crystal; theory; remark; result
junction between GaSb0.6875As0.3125 and In0.25Al0.75As0.5625Sb0.4375 on GaSb(001); ML-HSE06 + SOC; this method failed a lab check; ΔE_v (GaAs0.3125Sb0.6875 relative to In0.25Al0.75As0.5625Sb0.4375) 0.5 eV
junction between InAs and In0.0625Ga0.9375As0.125Sb0.875 on InAs(001); ML-HSE06 + SOC; this method failed a lab check; ΔE_v (InAs relative to In0.0625Ga0.9375As0.125Sb0.875) -0.6 eV
junction between Cd0.9375Zn0.0625Te and CdTe on InSb(001); ML-HSE06 + SOC; this method failed a lab check; ΔE_v (Zn0.0625Cd0.9375Te relative to CdTe) 0.0 eV
In0.875Ga0.125As/In0.625Al0.375As on InP(001); ML-HSE06 + SOC; this method failed a lab check; ΔE_v (In0.875Ga0.125As relative to In0.625Al0.375As) 0.3 eV